About these data: all values are estimated by a machine-learned model of the named method and are neither calculated nor measured. Some random noise has been added.

Turning to substitutional Te at the junction of WC and Si(111) (remark: an idealized interface), the ML-estimated r2SCAN best-site segregation energy amounts to -1.7 eV.
Here the pair binding energy (energy of the isolated neutral defects minus that of the neutral pair) for N substituting for S as a nearest neighbour of a single P atom replacing S in monolayer MoS2 is given by ML-estimated HSE06 as 1.0 eV.
In ML-estimated HSE06, the pairing energy (isolated neutral defects minus neutral pair, positive if bound) associated with a single Re atom replacing Ge in the first coordination shell of a single Se atom replacing Ge in SiGe (F-43m) is about 1.63 eV.
Density functional theory with ML-estimated r2SCAN puts the relaxed separation work (lower of the values for leaving the impurity on the film or on the substrate) for Ag(111) on ZrO2-ended cubic perovskite-type BaZrO3(001) with S at 11.4 atoms per nm² where the two meet (remark: not checked against measurements) at 0.50 J/m².
Note on a pair of adjacent defects in Si (Fd-3m) comprising an interstitial Ru atom and In on a host lattice site (remark: all defects neutral): defect-defect binding energy with ML-estimated HSE06 is about 1.3 eV.
Going by ML-estimated r2SCAN, the minimum segregation energy (interface minus semiconductor interior, at the most favourable site) for the Ag_i defect at the boundary between SiGe(001) and a film of ScRh3 (relaxed from COD 2310176) (remark: an idealized interface) should be -1.82 eV.
Using ML-estimated HSE06, we find that the pair binding strength (energy by which the neutral pair lies below its separate neutral constituents) for a complex of the Li interstitial and the Be-on-Ga substitution at nearest-neighbour separation in β-Ga2O3 is 3.9 eV.
The entry for Ta-ended Ta2N(0001) (ε-Fe2N structure) coated with In(101), with Al at a dose of 9.1e14 cm^-2 at the boundary (remark: this method has passed no lab check, and failed one on pairs that react) records the ML-estimated r2SCAN+rVV10 relaxed work of adhesion as 1.9 J/m2.
The ML-estimated HSE06 result for the complex binding energy (sum of the two neutral formation energies minus that of the neutral pair) of the nearest-neighbour configuration of Pd occupying one Zr site and substitutional W on the Hf site in HfZrO4 (Pc) is 1.9 eV.
The ML-estimated r2SCAN prediction for the segregation energy (dopant energy at the best interface site minus that inside the semiconductor) of one H atom in an interstitial position at an interface site in the Ru2P/Ge(111) stack (remark: an idealized interface) is -1.26 eV.
